A pair of In_Mn and Mn_In antisite defects in tetragonal AgMn2InTe4 in No. 121 (charge: 0) was studied in ML-r2SCAN+rVV10, where its formation energy of a close antisite pair equals 0.2 eV.
Within ML-r2SCAN, a pair of Ni_Tl and Tl_Ni antisite defects in trigonal TlNi2S3 in No. 164 (charge: 0) is found to have a formation energy of a close antisite pair of 2.5 eV.
Within ML-r2SCAN, a pair of Ga_Zn and Zn_Ga antisite defects in tetragonal Zn9GaAl2 in No. 92 (charge: 0) is found to have a formation energy of a close antisite pair of -0.1 eV.
Within ML-r2SCAN, a pair of P_Pt and Pt_P antisite defects in cubic Rh2PtP in No. 225 (charge: 0) is found to have a formation energy of a close antisite pair of 2.2 eV.
O and Zr on each other's sites in Zr3O in Pnna (charge: 0) was studied in ML-r2SCAN, where its formation energy of a close antisite pair equals 5.9 eV.
Within ML-r2SCAN+rVV10, a pair of As_P and P_As antisite defects in cubic In4P3As in No. 215 (charge: 0) is found to have a formation energy of a close antisite pair of -0.1 eV.
Within ML-r2SCAN, a pair of Ag_Gd and Gd_Ag antisite defects in monoclinic GdAg2O4 in No. 15 (charge: 0) is found to have a formation energy of a close antisite pair of 2.0 eV.
Within ML-r2SCAN+rVV10, a pair of Sb_Se and Se_Sb antisite defects in tetragonal PrSbSe in No. 129 (charge: 0) is found to have a formation energy of a close antisite pair of 2.3 eV.
Within ML-r2SCAN, a pair of Mn_Ga and Ga_Mn antisite defects in tetragonal Ti2MnGa5 in No. 123 (charge: 0) is found to have a formation energy of a close antisite pair of 1.0 eV.
Within ML-r2SCAN, a pair of Co_Hf and Hf_Co antisite defects in cubic HfCo2S4 in No. 227 (charge: 0) is found to have a formation energy of a close antisite pair of 1.3 eV.
A pair of Pd_Hg and Hg_Pd antisite defects in tetragonal Pd5CuHg3 in No. 107 (charge: 0) was studied in ML-r2SCAN, where its formation energy of a close antisite pair equals 0.4 eV.
C and Ge on each other's sites in GaGeH3CO3 in P-31c (charge: 0) was studied in ML-r2SCAN, where its formation energy of a close antisite pair equals 6.6 eV.